Properties predicted by machine learning for possibly hypothetical materials (not simulated directly):

At the ML-r²SCAN with HSE06's shift level, non-crystalline barium zirconium silicon oxide (Ba0.74Zr0.23Si0.03O1.26) (remark: a learned potential made the glass; this method failed a lab check) shows an estimated Tauc optical gap of 4.34 eV.